| compound | space group | case | method | formation energy of a pair of neighbouring anti-site defects [eV] |
|---|---|---|---|---|
| La₂Cu₂Ga | C2/c | Ga–Cu antisite pair, charge: 0 | ML-r2SCAN | 0.46 |